formula & symmetry & system & method & remark & result \\
\hline
cubic Os$_2$VMg intermetallic & No. 225 & (1 1 0) facet & ML-r²SCAN & - & work function 4.62 eV \\
Zn$_x$Mg$_{1-x}$Se (x = 0.75)/In$_x$Al$_{1-x}$P (x = 0.625) on GaAs(001) & - & - & ML-HSE06 + spin-orbit coupling & this method failed a lab check & hole barrier from the first layer into the second -0.49 eV \\
orthorhombic Pa$_2$ZrAs$_3$ (protactinium zirconium arsenide) & No. 71 & - & ML-r²SCAN & - & predicted band gap 0.00 eV \\
tetragonal Sr$_2$Hf$_3$GaNi$_{18}$ intermetallic & No. 88 & - & ML-r²SCAN & - & plasma frequency 2.26 eV \\